Machine-learning estimates, not calculations

Formula & Space group & Case & Functional & Remark & Result \\
\hline
4H-SiC & - & fluorine–sulfur defect pair (FC–SC) & ML-estimated HSE06 hybrid DFT & - & binding energy E$_{b}$ (neutral pair from neutral constituents, energy cost of separating the pair) 1.71 eV \\
monoclinic ordered Hf$_{0.5}$Zr$_{0.5}$O$_{2}$ & Pc, monoclinic & rhenium–potassium defect pair (Re$_\text{Zr}$–K$_\text{i}$), ordered alloy & estimated HSE06 hybrid DFT & - & binding energy E$_{b}$ (neutral pair from neutral constituents, energy cost of separating the pair) 1.3 eV \\
monoclinic HfO$_{2}$ & P2$_{1}$/c, monoclinic & tin–nitrogen defect pair (Sn$_\text{Hf}$–N$_\text{i}$) & ML-estimated HSE06 hybrid DFT & - & binding energy E$_{b}$ (Sn$_\text{Hf}^{×}$ + N$_\text{i}^{•}$ ⇌ (Sn$_\text{Hf}$–N$_\text{i}$)$^{•}$, energy cost of separating the pair) 0.26 eV \\
diamond cubic Si & Fd-3m & interstitial C next to interstitial Fe & surrogate HSE06 hybrid DFT & - & binding energy E$_{b}$ (C$_\text{i}$′ + Fe$_\text{i}^{×}$ ⇌ (C$_\text{i}$–Fe$_\text{i}$)′, energy cost of separating the pair) 1.47 eV \\
monoclinic ZrO$_{2}$ & - & lanthanum–nickel defect pair (La$_\text{Zr}$–Ni$_\text{i}$) & estimated HSE06 hybrid DFT & shallow levels aren't counted & (+1/0) defect level below the bottom of the conduction band 2.82 eV \\
wurtzite GaN & P63mc & C on Ga's site next to interstitial F & ML-HSE06 hybrid DFT & - & binding energy E$_{b}$ (E$_{F}$ at midgap, energy cost of separating the pair) 1.48 eV \\